Estimates from a network trained on simulations (not first-principles results)

an ML model of a dielectric-dependent hybrid + SOC run on La₀.₅Bi₀.₅AlO₃/AgTaO₃, (001) orientation, at the in-plane lattice constant of PbZr₀.₅Sn₀.₅O₃ (remark: this method failed a lab check) finished: electron barrier from the first layer into the second = -0.35 eV
an ML model of a dielectric-dependent hybrid + SOC run on β-Al₁.₂₅In₀.₅Ga₀.₂₅O₃/β-Al₀.₇₅In₀.₅Ga₀.₇₅O₃, (010) orientation, at the in-plane lattice constant of β-Ga₂O₃ (remark: this method failed a lab check) finished: electron barrier from the first layer into the second = -0.45 eV